formula, functional, interfacial energy γ [J/m^2]
H-terminated diamond(111) with a ScP overlayer, ML-r2SCAN meta-GGA, 0.50
SiGe(110) with a V₃Si overlayer, ML-r2SCAN meta-GGA, 0.96
AlGaN₂(000-1) with an AgZn overlayer, ML-r2SCAN meta-GGA, 1.61
3C-SiC(100) with a TaSn₂ overlayer, ML-r2SCAN meta-GGA, 2.08
HfRh on c-BN(110), ML-r2SCAN meta-GGA, 2.74
ZrIr3 on Ga2AsSb(110), ML-r2SCAN meta-GGA, 0.60
Fe3Si on 4H-SiC(000-1), ML-r2SCAN meta-GGA, 2.85
AgZn on In2AsP(110), ML-r2SCAN meta-GGA, 0.64